Machine-learning estimates, not calculations

At the surrogate r2SCAN+rVV10 level, cubic BN(100) on tetragonal LaSF(101) shows an interfacial work of separation of 1.73 J m⁻². At the surrogate r2SCAN+rVV10 level, tetragonal AgLaOS(001) on orthorhombic FeP2(101) shows an interfacial work of separation of 1.6 J m⁻². At the surrogate r2SCAN+rVV10 level, I4/mmm Pt2Si(100) on Pm-3m RbGeI3(100) (remark: this method failed a lab check: work of separation) shows an interfacial work of separation of 0.78 J m⁻². At the surrogate r2SCAN+rVV10 level, Fm-3m Pt(111) on R-3c InBO3(10-11) (remark: this method failed a lab check: work of separation) shows an interfacial work of separation of 1.19 J m⁻². At the surrogate r2SCAN+rVV10 level, Fm-3m ZrB12(111) on Pn-3m SiC2N4(111) (remark: this method failed a lab check: work of separation) shows an interfacial work of separation of 1.36 J m⁻². At the surrogate r2SCAN+rVV10 level, hexagonal Pd2Ge(10-10) on cubic ThSe(100) shows an interfacial work of separation of 2.35 J m⁻². At the surrogate r2SCAN+rVV10 level, Pm-3m HoRh(111) on P6422 TaSi2(0001) shows an interfacial work of separation of 4.02 J m⁻². At the surrogate r2SCAN+rVV10 level, W(110) (Im-3m) on cubic SiGe(110) (remark: this method failed a lab check: work of separation) shows an interfacial work of separation of 3.85 J m⁻². According to surrogate r2SCAN+rVV10, tetragonal ZnP2(001) on rhombohedral B(01-12) has an interfacial work of separation of 2.65 J m⁻². At the surrogate r2SCAN+rVV10 level, orthorhombic TaNi3(010) on cubic ZrB12(111) shows an interfacial work of separation of 5.49 J m⁻². According to surrogate r2SCAN+rVV10, rhombohedral PtCoO2(01-12) on tetragonal CoF2(100) (remark: this method failed a lab check: work of separation) has an interfacial work of separation of 1.02 J m⁻². At the surrogate r2SCAN+rVV10 level, orthorhombic FeSe2(101) on cubic BaSnO3(110) shows an interfacial work of separation of 1.23 J m⁻². According to surrogate r2SCAN+rVV10, tetragonal HfSiO4(110) on monoclinic V2O5(001) has an interfacial work of separation of 0.29 J m⁻². According to surrogate r2SCAN+rVV10, cubic CuAu3(110) on hexagonal YSi2(11-20) has an interfacial work of separation of 2.16 J m⁻². According to surrogate r2SCAN+rVV10, Ga(010) on GeO2(101) (rutile structure) (remark: this method failed a lab check: a work of adhesion's change between two substrates) has an interfacial work of separation of 1.74 J m⁻². According to surrogate r2SCAN+rVV10, tetragonal TiSb2(112) on hexagonal Pm(0001) has an interfacial work of separation of 2.44 J m⁻². At the surrogate r2SCAN+rVV10 level, cubic V3Si(110) on hexagonal Pt2Si3(10-10) shows an interfacial work of separation of 4.97 J m⁻². At the surrogate r2SCAN+rVV10 level, monoclinic NdS2(100) on hexagonal ZnO(10-10) shows an interfacial work of separation of 1.02 J m⁻². According to surrogate r2SCAN+rVV10, tetragonal TiGa3(112) on orthorhombic Cd2GeAs4(001) (remark: this method failed a lab check: work of separation) has an interfacial work of separation of 1.26 J m⁻². According to surrogate r2SCAN+rVV10, R-3m Bi2Te2S(0001) on Fm-3m CaF2(110) has an interfacial work of separation of 0.26 J m⁻². According to surrogate r2SCAN+rVV10, W(111) (Im-3m) on hexagonal ZrNi3(10-10) has an interfacial work of separation of 4.63 J m⁻². According to surrogate r2SCAN+rVV10, orthorhombic NbB(010) on tetragonal Zr9S2(001) has an interfacial work of separation of 4.29 J m⁻². At the surrogate r2SCAN+rVV10 level, tetragonal V8N(100) on hexagonal BaAgSb(11-20) (remark: this method failed a lab check: work of separation) shows an interfacial work of separation of 2.34 J m⁻². At the surrogate r2SCAN+rVV10 level, R-3c AlF3(0001) on P63/mmc MoS2(0001) shows an interfacial work of separation of 0.17 J m⁻².